A fitted model's guesses for materials that may not exist (not first-principles results)

## monoclinic HAlO₂ (C2/c)
ML-r2SCAN+rVV10 results
bulk modulus: 162 GPa

## hexagonal Zr₃ZnC₂ (P6₃/mmc)
ML-DFT-LDA results
predicted band gap: 0.0 eV

## amorphous Al₀.₄₆Ta₀.₃₉Si₀.₁₅O₁.₉₆
an ML model of a learned potential results
density: 4.7 g/cm³

## Al0.5Ga0.5As0.625P0.375/In0.4375Al0.1875Ga0.375As on GaAs(001)
ML-HSE06+SOC results
remark: this method failed a lab check
electron barrier from the first layer into the second: -0.4 eV

## I41md NbAs(101) on Pm-3m LaAlO3(110)
ML-r2SCAN+rVV10 with HSE06 band edges results
remark: this method failed a lab check
electron barrier: 0.9 eV

## orthorhombic Pd₄SiAu(001) surface (Pnma)
ML-r²SCAN results
work function: 4.9 eV

## amorphous Ti₀.₅₆B₀.₃₆Si₀.₀₈O₁.₈₂
ML-r2SCAN+rVV10 results
remark: a learned potential made the glass
density: 3.1 g/cm³

## monoclinic Hf₂Ni₃SnIr₆ (P2/m)
ML-r²SCAN results
formation energy: -0.5 eV per atom

## rhombohedral Ba₃V₂Zn₃Ga₂O₁₄(112̄0) surface (R3c)
ML-r²SCAN results
adsorption energy of H by r2SCAN: -0.6 eV

## amorphous Si₀.₆₃Al₀.₁₆B₀.₁₄Sc₀.₀₇O₁.₈₁
ML-r2SCAN+rVV10 results
remark: a learned potential made the glass
Young's modulus: 64 GPa

## monoclinic Mg₃Al₂P₄ (C2/c)
ML-r2SCAN+rVV10 results
shear modulus: 36 GPa

## monoclinic TlAsSe₂ (Cc), missing Tl atom
ML-r2SCAN with HSE06 band edges results
remark: further charges may be stable
transition level above valence band (0/-1): 0.1 eV